amorphous Te63Si37 oxide / ML-r2SCAN+rVV10 (remark: a learned potential made the glass) / formation energy per atom -1.7 eV/atom
lead hafnate/LaAl0.25Sc0.75O3 on a (001) BaZrO3 substrate / an ML model of a dielectric-dependent hybrid+SOC (remark: this method failed a lab check) / hole barrier from PbHfO3 into LaAl0.25Sc0.75O3 0.7 eV
non-crystalline ZrNbOxNy (Zr:Nb = 84:16, O:N = 92:8) / ML-r2SCAN+rVV10 (remark: a learned potential made the glass) / Young's modulus 136 GPa
Hf3Be3Si2Ir (space group Pnma, orthorhombic) / ML-r²SCAN / predicted energy gap 0.0 eV
PdTcO3 (space group P21/c), (111) surface / ML-r²SCAN / ionisation energy 5.3 eV
dititanium carbide (110) [Fd-3m] grown on indium monoselenide (0001) [R3m] / ML-r2SCAN+rVV10 (remark: this method failed a lab check) / ideal work of separation 2.3 J/m²
AlHTe (space group Immm, orthorhombic) / ML-r2SCAN+rVV10 / predicted energy gap 1.9 eV
hexagonal perovskite Ba5Nb4O15 / ML-r²SCAN / mean linear CTE at 300 K 13 ppm/°C
MnFeNiSn (space group F-43m, cubic) / ML-r²SCAN / free-carrier plasma frequency 4.9 eV
K2Cu2TeO6 (space group C2/m), (10-1) surface, from the bulk band edges / ML-HSE06 / ionisation energy 5.8 eV
KTi2Br2N5 (space group Pmmn, orthorhombic) / ML-HSE06 / predicted energy gap 1.3 eV
non-crystalline Bi0.84P0.16O1.66 / ML-r2SCAN+rVV10 (remark: a learned potential made the glass) / mass density 7.8 g/cc
TaNi2 (001) [I4/mmm] contact to lead selenide (100) [Fm-3m] / ML-r2SCAN+rVV10 with HSE06 band edges (remark: this method failed a lab check) / n-type Schottky barrier -0.1 eV
CaHf6Mg5Zr2 (space group P-42m, tetragonal) / ML-r²SCAN / free-carrier plasma frequency 2.5 eV
Hf4Mg4NiPdRh6 (space group R-3m, rhombohedral) / ML-r²SCAN / predicted energy gap 0.0 eV
non-crystalline Y0.8Ti0.2O1.6 / ML-r²SCAN (remark: a learned potential made the glass) / static dielectric constant ε0 20
two-layer VIrTe4 / ML-r2SCAN+rVV10 (remark: this method failed a lab check) / W_sep 0.41 J/m²
CsPaAs2 (space group P1, triclinic), (201)-oriented surface, from the bulk band edges / ML-r²SCAN / ionisation energy 3.5 eV
Cs3ZrMo8O24 (space group Pbcn, orthorhombic) / ML-r²SCAN / predicted energy gap 0.0 eV
NaNpWO4(SO4) (space group C2, monoclinic) / ML-r²SCAN / effective mass of electrons 4 m₀
GaTa2Ru9 (space group P4/mmm, tetragonal) / ML-r²SCAN / formation energy -0.2 eV/atom
non-crystalline Ge0.07Si0.26Sb0.2Se0.47 / ML-r2SCAN+D3 (remark: a learned potential made the glass) / predicted band gap excluding tail states 1.5 eV
In (space group P63/mmc), dilute Hf solute / ML-r²SCAN / ΔH_sol (elemental solute reference) 0.4 eV
Zn3InPTe3 (space group R3m) / ML-HSE06 with spin-orbit coupling where it matters, over all directions / effective mass of electrons 0.13 m₀
Bi14W4N2O27 (space group Imm2) / ML-r²SCAN / static k value 42
La8Ta3Ti4Fe (space group Fm-3m, cubic) / ML-r²SCAN / bulk elastic modulus 51 GPa
BiCuO2 (space group R-3m, rhombohedral) / ML-r²SCAN / formation energy -0.9 eV/atom
CsK5As2 (space group P3m1, trigonal) / ML-r2SCAN+rVV10 / bulk elastic modulus 13 GPa
GaB2RhAu (space group C2/m, monoclinic) / ML-r²SCAN / free-carrier plasma frequency 4.3 eV
In0.375Al0.625N/In0.0625Al0.6875Ga0.25N on ZnO(10−10) / ML-HSE06+SOC (remark: this method failed a lab check) / electron barrier from In0.375Al0.625N into In0.0625Al0.6875Ga0.25N 0.8 eV
Ge2Sb12Ru3W (space group P6_3mc, hexagonal) / ML-r²SCAN / free-carrier plasma frequency 1.0 eV
non-crystalline Si0.61Zn0.33Ca0.06O1.61 / ML-r2SCAN with HSE06's shift (remark: a learned potential made the glass; this method failed a lab check) / predicted Tauc-plot optical bandgap 4.7 eV